ML estimates for possibly hypothetical materials (not simulated directly):

With ML-r2SCAN+rVV10, we obtain for a CaFe2O4-type SrY2O4(001)/hexagonal PtSn(10-10) junction (remark: this method failed a lab check) a work of separation of 1.0 J/m².

Calculations on Fm-3m Na2O(111) on Pbca ZnAs(010) with ML-r2SCAN+rVV10 (remark: this method failed a lab check) yield a work of separation of 0.4 J/m².

With ML-r2SCAN+rVV10, we obtain for Fm-3m CaSe(100) on Pm-3m K3AuO(110) (remark: this method failed a lab check) a work of separation of 0.4 J/m².

With ML-r2SCAN+rVV10, we obtain for a monoclinic CuAl(001)/tetragonal BaTiO3(100) junction (remark: this method failed a lab check) a work of separation of 1.9 J/m².

With ML-r2SCAN+rVV10, we obtain for P63mc ZnO(10-10) on P63/mmc MoTe2(0001), fit 2 (remark: this method failed a lab check) a work of separation of 0.5 J/m².

With ML-r2SCAN+rVV10, we obtain for an α-Ti2Se(100)/rhombohedral GeSb2Te4(0001) junction (remark: this method failed a lab check) a work of separation of 1.5 J/m².

Calculations on a cubic LaRh2(100)/rhombohedral LaCuO2(01-12) junction with ML-r2SCAN+rVV10 (remark: this method failed a lab check) yield a work of separation of 1.7 J/m².

Calculations on P43212 ZnP2(001) on R-3m NaYS2(10-14), fit 2 with ML-r2SCAN+rVV10 (remark: this method failed a lab check) yield a work of separation of 0.6 J/m².

With ML-r2SCAN+rVV10, we obtain for a tetragonal Sr2TiO4(001)/tetragonal ScVO4(101) junction (remark: this method failed a lab check) a work of separation of 1.1 J/m².

With ML-r2SCAN+rVV10, we obtain for a cubic TiN(100)/hexagonal MoS2(0001) junction (remark: this method failed a lab check) a work of separation of 0.8 J/m².

Calculations on Cmc21 Ca3Ti2O7(110) on Ama2 Sr2GeSe4(010) with ML-r2SCAN+rVV10 (remark: this method failed a lab check) yield a work of separation of 0.8 J/m².

With ML-r2SCAN+rVV10, we obtain for a monoclinic Ba2Bi2O5(100)/orthorhombic PdF4(010) junction (remark: this method failed a lab check) a work of separation of 1.6 J/m².

Calculations on a rhombohedral Ga2O3(0001)/cubic Mg2Ge(110) junction with ML-r2SCAN+rVV10 (remark: this method failed a lab check) yield a work of separation of 1.7 J/m².

Calculations on a tetragonal K2MgH4(001)/PbFCl-type NdSF(001) junction with ML-r2SCAN+rVV10 (remark: this method failed a lab check) yield a work of separation of 0.3 J/m².

Calculations on P4/mmm NbRu(101) on P63/mmc WS2(0001) with ML-r2SCAN+rVV10 (remark: this method failed a lab check) yield a work of separation of 1.4 J/m².

Calculations on an α-Al(110)/rhombohedral Ba2BiSbO6(0001) junction with ML-r2SCAN+rVV10 (remark: this method failed a lab check) yield a work of separation of 1.3 J/m².

With ML-r2SCAN+rVV10, we obtain for R3m InSe(0001) on R-3 CaMgC2O6(10-11) (remark: this method failed a lab check) a work of separation of 0.2 J/m².

With ML-r2SCAN+rVV10, we obtain for a trigonal BaMg2Sb2(0001)/fcc Cu(111) junction (remark: this method failed a lab check) a work of separation of 1.7 J/m².

With ML-r2SCAN+rVV10, we obtain for a tetragonal FePt(101)/orthorhombic Cu3Ge(100) junction (remark: this method failed a lab check) a work of separation of 3.4 J/m².

Calculations on a mullite-type Bi2Al4O9(100)/cubic RbAu(110) junction with ML-r2SCAN+rVV10 (remark: this method failed a lab check) yield a work of separation of 0.7 J/m².

With ML-r2SCAN+rVV10, we obtain for Fm-3m Co2FeGa(110) on F-43m SiGe(110) (remark: this method failed a lab check) a work of separation of 3.3 J/m².

Calculations on a cubic BaSe(100)/cubic CaO(100) junction with ML-r2SCAN+rVV10 (remark: this method failed a lab check) yield a work of separation of 0.4 J/m².

Calculations on I-42m Cu2CdSiTe4(001) on Pbam Ru5Si3(010) with ML-r2SCAN+rVV10 (remark: this method failed a lab check) yield a work of separation of 1.9 J/m².

With ML-r2SCAN+rVV10, we obtain for a CsCl-type PrCd(100)/fcc Cu(100) junction, lattice match 4 (remark: this method failed a lab check) a work of separation of 2.6 J/m².

Calculations on Cmcm CaPtO3(110) on Fd-3m Si(100) with ML-r2SCAN+rVV10 (remark: this method failed a lab check) yield a work of separation of 3.9 J/m².

With ML-r2SCAN+rVV10, we obtain for a bcc Li(110)/cubic SrZrO3(100) junction, lattice match 2 (remark: this method failed a lab check) a work of separation of 1.3 J/m².

Calculations on a cubic SrS(100)/tetragonal Ca4As2O(001) junction, lattice match 2 with ML-r2SCAN+rVV10 (remark: this method failed a lab check) yield a work of separation of 0.7 J/m².

Calculations on a pyrite CoS2(100)/ferroelectric orthorhombic HfO2(210) junction with ML-r2SCAN+rVV10 (remark: this method failed a lab check) yield a work of separation of 1.0 J/m².

With ML-r2SCAN+rVV10, we obtain for a tetragonal TaO2(110)/fcc Cu(110) junction, lattice match 2 (remark: this method failed a lab check) a work of separation of 1.4 J/m².

Calculations on a hexagonal BaAgP(0001)/orthorhombic GeSe(100) junction with ML-r2SCAN+rVV10 (remark: this method failed a lab check) yield a work of separation of 0.6 J/m².

With ML-r2SCAN+rVV10, we obtain for a rhombohedral RbSmO2(10-14)/hexagonal TaB2(10-11) junction (remark: this method failed a lab check) a work of separation of 1.1 J/m².

With ML-r2SCAN+rVV10, we obtain for an orthorhombic BaPd(010)/PbFCl-type BaHCl(001) junction (remark: this method failed a lab check) a work of separation of 0.3 J/m².